Neural-network predictions.

ML-r2SCAN run on hexagonal V₉ON₈ (P6̄m2, hexagonal) finished: estimated band gap = 0.0 eV
ML-r²SCAN+rVV10 run on monoclinic Ni₁₀Au₇ (C2/m, monoclinic) finished: estimated band gap = 0.0 eV
ML-rev-vdW-DF2 run on rhombohedral HgP (R3̄m, rhombohedral) finished: estimated band gap = 0.1 eV
ML-r2SCAN run on tetragonal Zr₂TcMn (P4/mmm, tetragonal) finished: estimated band gap = 0.0 eV
ML-r²SCAN+rVV10 run on rhombohedral Ti₂SiSe₂ (R3̄m, rhombohedral) finished: estimated band gap = 0.0 eV
ML-r2SCAN run on monoclinic Y₂Er₃Ge₄Sb₃O₂₃ (P2₁/m, monoclinic) (remark: 4f levels left out) finished: estimated band gap = 3.5 eV
ML-r2SCAN run on orthorhombic Ti₂O₂(SO₃) (Pnma, orthorhombic) finished: estimated band gap = 1.5 eV
ML-r²SCAN+rVV10 run on monoclinic Bi₃₁CrAs₁₆OS₃₁ (Pm, monoclinic) finished: estimated band gap = 0.5 eV